Formula, Theory, Remark, Density ρ [g/cc]
amorphous Mo53Y24Al23 oxynitride with 40% N, ML-r2SCAN+rVV10, a learned potential made the glass, 5.23
a-Hf₂₃.₆Zr₆.₂Si₄.₈O₅₇.₅N₇.₈, ML-r2SCAN+rVV10, a learned potential made the glass, 7.95
a-Bi₁₇.₂Te₁₆.₅Ta₂.₂O₆₄.₂, ML-r2SCAN+rVV10, a learned potential made the glass, 7.15
amorphous Zr65Si35 oxynitride with 36% N, ML-r2SCAN+rVV10, a learned potential made the glass, 4.67
amorphous W44Pt36Zn20 oxide, ML-r2SCAN+rVV10, a learned potential made the glass, 6.50
a-La₃₁.₈Lu₃.₉Si₃.₅O₆₀.₇, ML-r2SCAN+rVV10, a learned potential made the glass, 6.28
amorphous Zn44Sn28Co20In8 oxide, ML-r2SCAN+rVV10, a learned potential made the glass, 6.12
"cobalt-niobium-boron amorphous alloy (60 at.% Co, 19 at.% Nb and 21 at.% B)", ML-r²SCAN, a learned potential made the glass, 8.42
a-Si₂₁B₁₀.₂Ge₃.₉O₆₅, ML-r2SCAN+rVV10, a learned potential made the glass, 2.29
amorphous Ge55As20S25, ML-r2SCAN+rVV10, a learned potential made the glass, 4.44
a-Ti₂₄.₇Ta₄.₃Al₄.₃O₆₆.₇, ML-r2SCAN+rVV10, a learned potential made the glass, 4.53
"tantalum-strontium-silicon amorphous alloy (61 at.% Ta, 16 at.% Sr and 23 at.% Si)", ML-r²SCAN, a learned potential made the glass, 10.33
a-Zr₁₇Al₁₅.₄Si₈.₁O₃₁.₅N₂₇.₉, ML-r2SCAN+rVV10, a learned potential made the glass, 4.27
a-La₂₆.₅Al₁₁.₅Sr₄.₇O₄₈.₁N₉.₂, ML-r2SCAN+rVV10, a learned potential made the glass, 5.44
"zinc-niobium-silicon amorphous alloy (52 at.% Zn, 17 at.% Nb and 31 at.% Si)", ML-r²SCAN, a learned potential made the glass, 6.25
amorphous B69Sr31 oxynitride with 32% N, ML-r2SCAN+rVV10, a learned potential made the glass, 3.14